Rough figures, taken from calculations and perturbed at random

Formula & Space group & Case & Method & Result \\
\hline
monoclinic ZrO$_2$ & - & interstitial indium (In$_\text{i}$) diffusion, 3+ charge state & approximate DFT-r2SCAN & migration barrier (within the (-1 0 2) plane) 2.13 eV \\
zinc-blende BAs & - & interstitial calcium (Ca$_\text{i}$) diffusion, 2+ charge state & approximate DFT-r2SCAN & migration barrier (in all three dimensions) 2.26 eV \\
orthorhombic Si$_2$N$_2$O & - & interstitial fluorine (F$_\text{i}$) diffusion, 1- charge state & approximate DFT-HSE06 & migration barrier (along [0 0 1]) 0.79 eV \\
anatase TiO$_2$ & - & interstitial calcium (Ca$_\text{i}$) diffusion, 2+ charge state & approximate DFT-HSE06 & migration barrier (in all three dimensions) 0.68 eV \\
polar orthorhombic HfO$_2$ & - & interstitial ruthenium (Ru$_\text{i}$) diffusion, 2+ charge state & approximate DFT-r2SCAN & migration barrier (along [0 0 1]) 3.41 eV \\
WS2 & P63/mmc & Cl migration by the interstitial mechanism, bulk 2H, charge +1 & approximate DFT-r2SCAN & migration barrier (within the (0 0 1) plane) 0.21 eV \\